Output of a DFT surrogate for real and hypothetical materials:

| Crystal | Space group | System | Functional | Remark | Result |
|---|---|---|---|---|---|
| ordered Ti₀.₂₅Zr₀.₇₅O₂ | P1 | missing zirconium atom (V_Zr) | ML-r²SCAN with HSE06 band edges | further charges may be stable | acceptor ionization energy (0/−) 1.6 eV |
| CuRuBa₂N | P4/mmm | - | ML-r²SCAN+rVV10 | - | ωp 4.2 eV |
| glassy Te₀.₆₃W₀.₃₇ | - | - | ML-r²SCAN+rVV10 | a learned potential made the glass | density 8.2 g cm⁻³ |
| GaLa₂NaO₆ | P2₁/c | - | ML-r²SCAN+rVV10 | - | bulk elastic modulus 120 GPa |
| HfSiO₄ | I4₁/amd | missing silicon atom (V_Si), in the growth that favours it most | ML-r²SCAN with HSE06 band edges | further charges may be stable | defect formation energy with EF halfway between the VBM and CBM 4.0 eV |
| Rb2HfF6 | C2/m | - | ML-HSE06 hybrid DFT | - | estimated electronic band gap 9.1 eV |
| junction between In₀.₃₇₅Ga₀.₆₂₅As₀.₈₁₂₅Sb₀.₁₈₇₅ and CdSe, (001) orientation, at the in-plane lattice constant of InP | - | - | ML-HSE06 with spin–orbit coupling | this method failed a lab check | valence band offset Ev(In₀.₃₇₅Ga₀.₆₂₅As₀.₈₁₂₅Sb₀.₁₈₇₅) − Ev(CdSe) 0.9 eV |
| cubic LiF(100)/SnSe(100) [Pnma] interface | - | - | ML-r²SCAN+rVV10 | this method failed a lab check | interface separation energy 0.3 J m⁻² |
| cubic NbO(100)/cubic TiW(100) [bcc (100)] interface | - | - | ML-r²SCAN+rVV10 | this method failed a lab check | interface separation energy 4.9 J m⁻² |
| junction between LaScO₃ and La₀.₅Y₀.₅ScO₃, (001) orientation, at the in-plane lattice constant of PrScO₃ | - | - | an ML model of a dielectric-dependent hybrid with spin–orbit coupling | this method failed a lab check | valence band offset Ev(LaScO₃) − Ev(La₀.₅Y₀.₅ScO₃) 0.0 eV |
| Pt₃Sn(111)/ML SnSe | - | - | ML-r²SCAN+rVV10 with HSE06 band edges | this method failed a lab check | n-type barrier height 0.9 eV |
| β-Al0.75In0.5Ga0.75O3/β-Al1.5In0.25Ga0.25O3 on β-Al0.25In0.25Ga1.5O3(010) | - | - | an ML model of a dielectric-dependent hybrid with spin–orbit coupling | this method failed a lab check | conduction band offset Ec(β-Al₁.₅In₀.₂₅Ga₀.₂₅O₃) − Ec(β-Al₀.₇₅In₀.₅Ga₀.₇₅O₃) 1.0 eV |